Estimated by a model fitted to DFT

Crystal; Method; Remark; Ideal work of separation [J/m^2]
InGaSb2(001) [P-4m2] [zincblende (100)] with an AlO2H(100) [Pnma] overlayer; ML-predicted r2SCAN+rVV10; -; 0.41
AlN(11-20) [P63mc] with a SmRh(110) [Pm-3m] overlayer; ML-predicted r2SCAN+rVV10; this method failed a lab check: work of separation; 2.02
CaMg2As2(0001) [P-3m1] with a BaF2(111) [Fm-3m] overlayer; ML-predicted r2SCAN+rVV10; -; 1.2
KLaO2(0001) [R-3m] with a Hf(10-11) [P63/mmc] overlayer; ML-predicted r2SCAN+rVV10; this method failed a lab check: work of separation; 0.35
NiSi3P4(100) [I-42m] with a Cu(100) [Fm-3m] overlayer; ML-predicted r2SCAN+rVV10; this method failed a lab check: work of separation; 2.33
ZnAl2O4(100) [Fd-3m] with a CoPt(001) [P4/mmm] overlayer; ML-predicted r2SCAN+rVV10; this method failed a lab check: work of separation; 2.46
Bi2Te2S(0001) [R-3m] with a TiRu(111) [Pm-3m] overlayer; ML-predicted r2SCAN+rVV10; this method failed a lab check: work of separation; 2.49
TiO2(101) [I41/amd] with a Hf3Si2(110) [P4/mbm] overlayer; ML-predicted r2SCAN+rVV10; this method failed a lab check: work of separation; 3.39
In6WO12(0001) [R-3] with a MgAg(111) [Pm-3m] overlayer; ML-predicted r2SCAN+rVV10; this method failed a lab check: work of separation; 1.59
Fm-3m CaS(100) on R-3c Al2O3(0001); ML-predicted r2SCAN+rVV10; -; 1.42
film of Fe(110) on WSi2(101); ML-predicted r2SCAN+rVV10; this method has passed no lab check, and failed one on pairs that react; 4.29
CaMg2Bi2(0001) [P-3m1] with a GaAs(111)B [F-43m] overlayer; ML-predicted r2SCAN+rVV10; -; 1.22